ML-r2SCAN+rVV10 with HSE06 band edges predicts that the orthorhombic hafnium monosilicide (110)/cubic indium phosphide (110) interface (remark: this method failed a lab check) has an n-type Schottky barrier of 0.4 eV. ML-r2SCAN+rVV10 with HSE06 band edges predicts that the face-centered cubic gold (100)/cubic SiGe (110) interface (remark: this method failed a lab check) has an n-type Schottky barrier of 0.8 eV. ML-r2SCAN+rVV10 with HSE06 band edges predicts that P-6m2 LiPd(10-11) on R-3m Bi2Te3(0001) (remark: this method failed a lab check) has an n-type Schottky barrier of -0.7 eV. ML-r2SCAN+rVV10 with HSE06 band edges gives the trigonal IrGe4 (0001)/CaFe2O4-type strontium yttrium oxide (001) interface (remark: this method failed a lab check) an n-type Schottky barrier of 1.8 eV. ML-r2SCAN+rVV10 with HSE06 band edges gives the body-centered cubic niobium (110)/zircon-type zirconium silicate (110) interface (remark: this method failed a lab check) an n-type Schottky barrier of 1.5 eV. ML-r2SCAN+rVV10 with HSE06 band edges gives the monoclinic molybdenum dioxide (010)/B3 aluminum antimonide (110) interface (remark: this method failed a lab check) an n-type Schottky barrier of 1.1 eV. ML-r2SCAN+rVV10 with HSE06 band edges predicts that P-3m1 NiTe2(0001) on P21/c NdS2(100) (remark: this method failed a lab check; 4f levels left out) has an n-type Schottky barrier of -0.1 eV. ML-r2SCAN+rVV10 with HSE06 band edges predicts that the B2 TbZn (111)/cubic lead selenide (100) interface (remark: this method failed a lab check; 4f levels left out) has an n-type Schottky barrier of -0.1 eV. ML-r2SCAN+rVV10 with HSE06 band edges gives the hexagonal neodymium (0001)/tetragonal cadmium silicon arsenide (110) interface (remark: this method failed a lab check; 4f levels left out) an n-type Schottky barrier of 0.6 eV. ML-r2SCAN+rVV10 with HSE06 band edges gives the hexagonal hafnium (10-10)/4H silicon carbide (10-10) interface (remark: this method failed a lab check) an n-type Schottky barrier of 1.5 eV. ML-r2SCAN+rVV10 with HSE06 band edges predicts that the hexagonal molybdenum phosphide (10-11)/monoclinic HgCdO2 (11-1) interface (remark: this method failed a lab check) has an n-type Schottky barrier of 0.0 eV. ML-r2SCAN+rVV10 with HSE06 band edges gives Fm-3m NbN(100) on I4/mmm La2O2Te(103) (remark: this method failed a lab check) an n-type Schottky barrier of 0.9 eV.